Output of a DFT surrogate for materials that may not exist (not calculations).

With ML-r²SCAN+rVV10, we obtain for a-TaZnSiInOx (Ta:Zn:Si:In = 38:24:21:17) (remark: a learned potential made the glass) a formation energy per atom of -2.6 eV per atom.
Calculations on a-TaSiGeOx (Ta:Si:Ge = 73:15:12) with ML-r²SCAN+rVV10 (remark: a learned potential made the glass) yield a formation energy per atom of -2.9 eV per atom.
With ML-r2SCAN meta-GGA, we obtain for amorphous La64W22B14 (remark: a learned potential made the glass) a formation energy per atom of 0.1 eV per atom.
Calculations on a-Ga–Sb–Se (23 at.% Ga, 38 at.% Sb and 39 at.% Se) with ML-r²SCAN+rVV10 (remark: a learned potential made the glass) yield a formation energy per atom of -0.3 eV per atom.
With ML-r²SCAN+rVV10, we obtain for a-Al-Mg-O-N (cation ratio Al:Mg = 66:34, N/(N+O) = 0.18) (remark: a learned potential made the glass) a formation energy per atom of -2.8 eV per atom.
With ML-r²SCAN+rVV10, we obtain for amorphous aluminum boron titanium oxide (B/(Al+B+Ti) = 0.11, Ti/(Al+B+Ti) = 0.06) (remark: a learned potential made the glass) a formation energy per atom of -3.1 eV per atom.
Calculations on a-LaSiOx (La:Si = 54:46) with ML-r²SCAN+rVV10 (remark: a learned potential made the glass) yield a formation energy per atom of -3.5 eV per atom.
With ML-r²SCAN+rVV10, we obtain for a-Ga-Ba-O-N (cation ratio Ga:Ba = 92:8, N/(N+O) = 0.52) (remark: a learned potential made the glass) a formation energy per atom of -1.3 eV per atom.